compound, space group, functional, remark, result
Ir31Ni, Pm-3m, ML-r2SCAN, -, heat of formation 0.04 eV atom⁻¹
amorphous Sb9Ge5Se86, -, ML-r²SCAN+D3, a learned potential made the glass, ΔE_form 0.01 eV atom⁻¹